{"formula": "Na3Sr3Sb2As", "sg": "#189", "case": "(10-10) slab", "xc": "ML-r2SCAN+rVV10", "specific surface energy [J/m²]": 0.72}
{"formula": "amorphous Sr0.6Si0.4O1.4 on top of ML molybdenum disulfide", "xc": "ML-r2SCAN with hybrid band edges", "remark": "a learned potential made the glass; this method failed a lab check", "conduction band discontinuity ΔE_c (positive if higher in the insulator) [eV]": 3.63}